ML estimates for known or invented materials (not first-principles results).

Formula	Theory	Remark	Result
glassy magnesium silicon tantalum aluminum oxynitride (Mg0.41Si0.37Ta0.13Al0.09O0.805N0.537)	ML-r2SCAN	a learned potential made the glass	estimated gap with tail states 2.97 eV
glassy Se0.69Si0.18Te0.13	ML-HSE06	a learned potential made the glass	estimated band gap (tail states excluded) 2.16 eV
glassy Te0.6Ga0.19Ge0.13S0.08	ML-HSE06	a learned potential made the glass	estimated band gap (tail states excluded) 1.40 eV
amorphous Ge37Se12S51	ML-r2SCAN+D3	a learned potential made the glass	estimated band gap (tail states excluded) 2.02 eV
glassy S0.78As0.11Ge0.06Ga0.05	ML-HSE06	a learned potential made the glass	estimated band gap (tail states excluded) 2.73 eV
glassy yttrium silicon aluminum oxynitride (Y0.44Si0.34Al0.22O1.215N0.304)	ML-r2SCAN	a learned potential made the glass	estimated gap with tail states 3.60 eV
a-Si$_{0.85}$Sr$_{0.09}$Ti$_{0.06}$O$_{1.72}$N$_{0.13}$	ML-r2SCAN	a learned potential made the glass	estimated gap with tail states 2.83 eV
glassy S0.67As0.19Si0.14	ML-r2SCAN+D3	a learned potential made the glass	estimated band gap (tail states excluded) 2.48 eV